compound	method	remark	E_form [eV atom⁻¹]
a-ITZO (In:Zn:Sn = 49:39:12)	ML-r2SCAN+rVV10	a learned potential made the glass	-1.7
a-B-K-Si-Ta-O (cation ratio B:K:Si:Ta = 46:22:20:12)	ML-r2SCAN+rVV10	a learned potential made the glass	-2.7
amorphous tungsten-iron-silicon-boron (27 at.% W, 22 at.% Fe, 17 at.% Si and 34 at.% B)	ML-r2SCAN meta-GGA	a learned potential made the glass	0.0
a-Hf-Al-Ti-O (cation ratio Hf:Al:Ti = 64:22:14)	ML-r2SCAN+rVV10	a learned potential made the glass	-3.6